None of the values below was calculated or measured; each is a machine-learned estimate of what the named method would yield. Some random noise has been added.

With the ML-predicted r2SCAN functional, the relaxed work of separation (cost per unit area of detaching the film, with the impurity on the more favourable face) for an interface holding 7.7 H atoms per square nanometre between CoAl(110) and ε-TaN-type TaN(112̄0) (remark: not checked against measurements) works out to 0.69 J/m^2.
Within ML-predicted r2SCAN, the relaxed work of separation (impurity left on the energetically preferred surface) for Fe(110) on MgSiN₂(100) with N at an areal density of 3.1 nm^-2 trapped beneath the film (remark: not checked against measurements) comes to about 2.2 J/m^2.
For reference, the ML-predicted r2SCAN relaxed interfacial work of separation for Cr(110)/VSi-terminated V₃Si(001) with P at 6.1 atoms per nm² between film and substrate (remark: not checked against measurements) is 3.2 J/m^2.
Within the ML-predicted r2SCAN approximation, the relaxed work of separation (impurity left on the energetically preferred surface) for the interface between Cu(111) and Ti-terminated TiB₂(0001) containing 9.8 atoms of B per square nanometre (remark: not checked against measurements) takes the value 3.76 J/m^2.
With the ML-predicted r2SCAN functional, the work of separation (relaxed separated slabs minus the joined interface, per unit area, with the impurity on its preferred side) for the Ga(010)-on-CoSi(001) interface carrying F at a coverage of 3/4 ML (remark: not checked against measurements) works out to about 1.42 J/m^2.
ML-predicted r2SCAN+rVV10 film-substrate work of separation (including relaxation, with the impurity remaining on the surface where it is more stable) for C49-type TiSi₂(001) covered first with 9.1e14 atoms/cm² of B and then with Ag(111) (remark: this method has passed no lab check, and failed one on pairs that react): 1.8 J/m^2.
Checked the ML-predicted r2SCAN separation energy per unit area (after relaxation, impurity kept on the side that minimizes the energy) for Pd(111) deposited over B at a dose of 3.8e14 cm^-2 on RuO₂(110) (remark: not checked against measurements) and got about 1.8 J/m^2.
The ML-predicted r2SCAN data give the separation energy per unit area (after relaxation, impurity kept on the side that minimizes the energy) for Mo(110) deposited over Cl at 0.12 monolayer coverage on TaN-terminated Ta₂N(112̄1) (remark: not checked against measurements) as 2.5 J/m^2.
